# Properties predicted by machine learning for known or invented materials (not simulated directly)

With ML-r2SCAN+rVV10 with HSE06 band edges, we obtain for the Ca2N/Bi2Se3 monolayer contact (remark: this method failed a lab check) an electron injection barrier of -0.71 eV.

Calculations on the IrO2(110)/SnSe monolayer contact with ML-r2SCAN+rVV10 with HSE06 band edges (remark: this method failed a lab check) yield an electron injection barrier of 0.90 eV.